Surrogate-model predictions

At the surrogate HSE06 level, a nearest-neighbor pair of substitutional Sc on the Si sublattice and O replacing a Si atom in 4H-SiC (remark: shallow levels aren't counted) shows a transition level above valence band (+1/0) of 1.04 eV.
At the surrogate HSE06 level, a complex of barium in place of one hafnium atom and a cobalt interstitial in monoclinic HfO2 (space group P21/c) shows an energy gain upon Ba_Hf(-2) + Co_i(0) → Ba_Hf–Co_i(-2) of 0.42 eV.
At the ML-HSE06 level, W substituting for Al in the first coordination shell of substitutional Ge on the Al site in alpha-Al2O3 (remark: shallow levels aren't counted) shows an energy of the 0/-1 transition above the valence band top of 5.69 eV.
At the ML-predicted HSE06 level, the Cu_i-F_i complex in zinc-blende SiGe (space group F-43m) (an ordered alloy) shows an association energy for Cu_i(+1) + F_i(-1) → Cu_i–F_i(0) of 0.6 eV.
According to surrogate HSE06, the Sc-on-Mo substitution adjacent to a vacancy on the S sublattice in 2H-MoS2 (space group P63/mmc) (remark: shallow levels aren't counted) has a thermodynamic charge transition level (-1/-2) from the valence band of 0.55 eV.
At the ML-predicted HSE06 level, interstitial Br diffusion in WSe2 (space group P63/mmc) (bulk 2H, charge +1) shows a migration barrier of 1 eV.
According to estimated HSE06, interstitial Be next to interstitial Co in MgO (space group Fm-3m) (remark: shallow levels aren't counted) has a ε(+4/+3) referenced to the valence band edge of 2.28 eV.
According to ML-estimated HSE06, diffusing Ru interstitials, q = +3 in InP (zinc-blende) has an energy barrier for diffusion (excluding formation) of 1.65 eV.